Estimated by a model fitted to DFT

The La–Li complex (La_Zr–Li_Zr) in monoclinic ordered Hf₀.₅Zr₀.₅O₂ (Pc) (ordered alloy) was studied in ML-HSE06 hybrid DFT, where its pair binding energy (neutral pair from neutral constituents, positive if bound) equals 1.36 eV. Cl on O's site next to Hf on Cu's site in Cu2O (Pn-3m) was studied in ML-predicted HSE06 hybrid DFT, where its pair binding energy (Fermi energy at the valence band edge, positive if bound) equals -0.58 eV. Within ML-estimated HSE06 hybrid DFT, the Ca–In complex (Ca_In–In_O) in monoclinic InGaZnO₄ (P2/m) (ordered alloy) is found to have a pair binding energy ((Ca_In-In_O)•••• formed from Ca_In′ + In_O•••••, positive if bound) of 2.65 eV. Within surrogate HSE06 hybrid DFT, the N–N complex (N_O–Nᵢ) in monoclinic Ga₂O₃ is found to have a pair binding energy ((N_O-Nᵢ)••• formed from N_O• + Nᵢ••, positive if bound) of 0.75 eV. A pair made of antisite Al on the O sublattice and a vanadium interstitial defect in alpha-Al₂O₃ (R3̄c) was studied in ML-predicted HSE06 hybrid DFT, where its pair binding energy ((Al_O-vanadiumᵢ)× formed from Al_O′ + vanadiumᵢ•, positive if bound) equals 2.26 eV. The Ta–H complex (Ta_Ge–Hᵢ) in tetragonal GeO₂ was studied in ML-HSE06 hybrid DFT, where its pair binding energy (Fermi energy at mid-gap, positive if bound) equals -0.3 eV. The Be–Cl complex (Be_In–Cl_O) in bixbyite In₂O₃ (Ia3̄) was studied in ML-estimated HSE06 hybrid DFT, where its pair binding energy ((Be_In-Cl_O)× formed from Be_In′ + Cl_O•, positive if bound) equals 1.37 eV. Within estimated HSE06 hybrid DFT, B on C's site next to K on C's site in 4H-SiC (P63mc) is found to have a pair binding energy ((B_C-K_C)•• formed from B_C′ + K_C•••, positive if bound) of 1.72 eV. The Lu–N complex (Lu_Ga–N_As) in zinc-blende GaAs (F4̄3m) was studied in estimated HSE06 hybrid DFT, where its pair binding energy (Fermi energy at the valence band edge, positive if bound) equals 0.62 eV. The Ba–Zn complex (Ba_Ga–Zn_Ga) in wurtzite GaN (P6₃mc) was studied in surrogate HSE06 hybrid DFT, where its pair binding energy ((Ba_Ga-Zn_Ga)× formed from Ba_Ga• + Zn_Ga′, positive if bound) equals 0.86 eV. Within ML-HSE06 hybrid DFT, the Ti–Cl complex (Ti_Mg–Clᵢ) in rock-salt MgO is found to have a pair binding energy (neutral pair from neutral constituents, positive if bound) of 1.82 eV. Within ML-predicted HSE06 hybrid DFT, the Sr–Cl complex (Sr_Si–Clᵢ) in diamond cubic Si (Fd3̄m) is found to have a pair binding energy ((Sr_Si-Clᵢ)•• formed from Sr_Si• + Clᵢ•, positive if bound) of 0.87 eV. Within estimated HSE06 hybrid DFT, the K–Sr complex (K_Hf–Sr_Hf) in baddeleyite-type HfO₂ is found to have a pair binding energy (Fermi energy at the conduction band edge, positive if bound) of -0.85 eV. Within surrogate HSE06 hybrid DFT, Be on Zr's site next to Ca on Zr's site in monoclinic ZrO2 (P21/c) is found to have a pair binding energy (neutral pair from neutral constituents, positive if bound) of 1.54 eV. Be on Ca's site next to O on F's site in CaF2 (Fm-3m) was studied in ML-predicted HSE06 hybrid DFT, where its pair binding energy (neutral pair from neutral constituents, positive if bound) equals 0.72 eV. A defect pair of a substitutional Zn impurity at the B site and the Li interstitial in hexagonal boron nitride was studied in ML-predicted HSE06 hybrid DFT, where its pair binding energy ((Zn_B-Liᵢ)• formed from Zn_B× + Liᵢ•, positive if bound) equals 0.89 eV.